Wherever a method is named below, the value is a machine-learned estimate of what it would give, not a calculation or measurement. Some random noise has been added.

Note on an interface between WC (WC type) and Si (001) containing an extra copper atom between lattice sites (remark: an idealized interface): minimum segregation energy (interface minus semiconductor interior, at the most favourable site) with ML-predicted r²SCAN is -0.93 eV.
Note that the ML-predicted r²SCAN segregation energy (energy change on moving the dopant from inside the semiconductor to its most stable interface site) for an extra tungsten atom between lattice sites at the interface that Si (111) forms with Ti₃Pt₅ (relaxed from COD 1522192) (remark: an idealized interface) is -2.2 eV.
What does ML-predicted r²SCAN give for the segregation energy (energy change on moving the dopant from inside the semiconductor to its most stable interface site) of the Al_Ge substitutional defect at an interface site in the Au/Ge (110) stack (remark: an idealized interface)? -1.24 eV.
For an interstitial niobium atom at the boundary between Si (001) and a film of TiAl (L10) (remark: an idealized interface), the ML-predicted r²SCAN best-site segregation energy (interface minus semiconductor interior) is -2.93 eV.
Modelling silver at an interstitial site where Sr meets Si (111) (remark: an idealized interface) with ML-predicted r²SCAN, one finds that the segregation energy is -2.9 eV.
The segregation energy (final minus initial energy as the dopant leaves the semiconductor interior for the best interface site) for an extra tantalum atom between lattice sites at the interface of VSi₂ (CrSi2 type) on Ge (110) (remark: an idealized interface), according to ML-predicted r²SCAN, is -3.9 eV.
Based on ML-predicted r²SCAN, the dopant segregation energy (positive if the dopant prefers the semiconductor interior to every interface site) for scandium at an interstitial site at the interface of LaOs₂ on Si (111) (remark: an idealized interface) is estimated at -2.5 eV.
